Machine-learned estimates follow: all values approximate what the named method would give, and none is a calculation or measurement. Some random noise has been added.

The predicted binding energy for the Cd-on-Ge substitution as a nearest neighbour of Ru occupying one Ge site in rutile GeO2 (remark: all defects neutral), using ML-HSE06, is about 0.9 eV.
Result for one Pt atom adsorbed on the sheet paired with one Ni atom adsorbed on the sheet at nearest-neighbour distance in monolayer MoSe2, ML-HSE06 level, binding energy (separated minus paired, all defects neutral): about 1.4 eV.
The ML-HSE06 prediction for the binding energy of Cl at a site normally held by S as a nearest neighbour of an empty W lattice site in monolayer WS2 (remark: all defects neutral) is 2.1 eV.
Note that the ML-HSE06 neutral-pair binding energy for the nearest-neighbour configuration of Al at an interstitial site and the Mn interstitial in ZnSe (F-43m) is 1.8 eV.
The short answer is that the ML-HSE06 binding energy (cost of moving the two defects far apart, all species neutral) for a single W adatom next to P substituting for Se in monolayer WSe2 is 0.75 eV.
